Rough figures, taken from calculations and perturbed at random

formula  space group  case  method  remark  result
wurtzite GaN  -  nearest-neighbour configuration of a single Sn atom replacing Ga and F occupying one N site  approximate HSE06  -  energy of the +3/+1 transition above the valence band top 1.3 eV
diamond cubic Si  Fd-3m  nearest-neighbor pair of platinum at a silicon site and carbon at a silicon site  approximate HSE06  -  charge-conserving binding energy for C_Si(0) + Pt_Si(0) → C_Si–Pt_Si(0) 0.42 eV
ferroelectric orthorhombic HfO2  -  C on the O site paired with C on the O site  approximate HSE06  a level of C_O–C_O may be missing  +2/+1 level, VBM-referenced 3.32 eV
α-quartz SiO2  -  nearest-neighbour pair of Ga substituting for Si and one Ge atom in place of a host Si atom  approximate HSE06  -  stabilization energy of the pair in Ga_Si(+1) + Ge_Si(0) → Ga_Si–Ge_Si(+1) 0.21 eV
wurtzite AlN  -  substitutional Ge on the Al sublattice paired with Ge in place of one Al atom  approximate HSE06  the host may rearrange around Ge_Al–Ge_Al(-2)  binding energy associated with Ge_Al(-1) + Ge_Al(-1) → Ge_Al–Ge_Al(-2) -0.28 eV
4H-SiC  -  B on C's site next to a vacancy of Si  approximate HSE06  B_C–v_Si(-2) can rearrange into a lower defect; B_C–v_Si can rearrange into a lower defect  transition level above valence band (-2/-3) 2.71 eV
θ-Al2O3  -  extra H atom between lattice sites and Ga occupying one Al site on neighbouring sites  approximate HSE06  -  binding energy of the neutral pair -0.16 eV